Estimates, from a fitted model

For each compound: ML-estimated thermal conductivity [W m⁻¹ K⁻¹]; ML-estimated atomic volume [Å³]
Mn0.97Ni0.02Mg0.0046Co0.0004CO3, 4.2 10.27
Li8Re3GeTe3S9, 1.6 20.7
EuAuAg, 26 23.7
copper chromium tin sulfide (CuCr1.31Sn0.69S4), 1.4 18.26
holmium nickel arsenide (HoNiAs), 5.4 17.81
CsBeSb, 3.7 32.4
Ag0.98Lu0.02, 270 17.26
CsMgBi, 2.0 37.7
Al3BrS4, 2.6 23.0
cubic zirconium titanium cobalt antimonide (Zr0.5Ti0.5CoSb) (F-43m, #216), 12 17.83
mercury gallium telluride (HgGa2Te4), 1.3 31.0
cesium lanthanum selenide (CsLaSe2), 1.5 35.8
cadmium germanide (Cd2Ge), 12 22.7
Ge2MoO12Rb2Zn4, 1.8 15.37
strontium indium tin oxide (Sr6In6Sn2O11), 1.8 18.07
lithium sodium lead oxide (LiNa3PbO4), 2.1 13.64